Every entry in this file is a machine-learned estimate of what the listed functional would return, not a calculated or measured result. Some random noise has been added.

Estimated r²SCAN puts the segregation energy (negative when the best interface site is more stable than a site inside the semiconductor) for the S-on-Si substitution at the interface between Mg2La and Si(111) (remark: an idealized interface) at -3.2 eV.
Note that the estimated r²SCAN segregation energy (energy change on moving the dopant from inside the semiconductor to its most stable interface site) for an extra W atom between lattice sites at the interface of YTe (relaxed from COD 9008769) on Si(111) (remark: an idealized interface) is -1.29 eV.
If estimated r²SCAN is used for the Al-on-Si substitution at the interface that Si(110) forms with HfN (remark: an idealized interface), the resulting bulk-to-interface segregation energy is -1.4 eV.
For an interface between ZrIr3 and Si(111) containing Cr at an interstitial site (remark: an idealized interface), the bulk-to-interface transfer energy (dopant energy at the best interface site minus that in the semiconductor) expected from estimated r²SCAN is -1.5 eV.
Method: estimated r²SCAN; property: interfacial segregation energy; structure: substitutional Sb at the SiGe(110) face beneath a layer of Ru (remark: an idealized interface); value: about -0.7 eV.
For a system consisting of one N atom in place of a host Ge atom at the junction of Zn and Ge(100) (remark: an idealized interface), the estimated r²SCAN best-site segregation energy is -2.18 eV.
Checked the estimated r²SCAN solute segregation energy (energy with the dopant at its preferred interface site less that with it in the semiconductor) for the MoIr3/SiGe(100) interface with substitutional Bi on the Si site (remark: an idealized interface) and got -1.6 eV.
The entry for the Ti interstitial at the interface of LaSe (relaxed from COD 1539378) on Si(111) (remark: an idealized interface) records the estimated r²SCAN segregation energy (final minus initial energy as the dopant leaves the semiconductor interior for the best interface site) as -1.0 eV.
